Machine-learning estimates, not calculations

ML-HSE06 run on CuAu-type InGaAs2, Fe on In's site next to Sn on In's site, an ordered alloy (remark: shallow levels aren't counted) finished: +1/0 transition level relative to the CBM (downward) = 0.5 eV
ML-estimated HSE06 run on monoclinic ZrO2, Hf atom occupying a Zr site next to S at an O site finished: fixed-charge binding energy for Hf_Zr(0) + S_O(-1) → Hf_Zr–S_O(-1) = 0.06 eV
ML-predicted HSE06 run on zinc-blende InP, B in place of one In atom paired with Sb on the In site finished: binding energy (positive if they attract) (B_In(0) + Sb_In(+1) → B_In–Sb_In(+1)) = 0.08 eV
estimated HSE06 run on polar orthorhombic HfO2, complex of a Sn atom occupying a Hf site and Ta at a Hf site finished: binding energy (positive if they attract) (Sn_Hf(0) + Ta_Hf(+1) → Sn_Hf–Ta_Hf(+1)) = 0.13 eV